Estimates, from a fitted model

For each compound: ML-estimated ionization energy [electron-volts]; ML-estimated highest zone-center phonon frequency [cm⁻¹]; ML-estimated temperature of fusion [K]; ML-estimated total thermal conductivity [W/mK]
NaSnCl₃, 6.92 250 478 0.61
Sr₇CoB₂Br₂N₇, 3.47 1600 1532 1.8
KGa(CN)₄, 8.92 2200 399 2.6
Si₃Sb₄, 4.95 390 816 5.9
CsPd₄Cl₉, 6.43 390 651 1.4
H₅As₃SC₂N₄F₄, 7.72 2800 388 1.3
Ca₃PrZn₉P₉, 4.82 330 1570 2.8
Zn₂Ga₂S₂Se₃, 6.05 400 1295 3.0
CaZnSn₂Ga₂N₆, 5.63 730 1675 6.6
BrC₆H₉Hg₂N₁₂, 7.07 3600 468 1.1
Ag₀.₀₈Na₀.₉₂Cl, 6.81 200 834 1.9
Ba2CdAg4O5, 4.51 560 1268 1.0
GeO, 5.73 570 1023 6.4
SrMg₂As₂, 4.35 270 1755 5.8
Ge₉Co₂Te₆ (P6̄2m), 4.89 250 843 1.6
GdBBr3Cl3, 8.08 710 550 1.0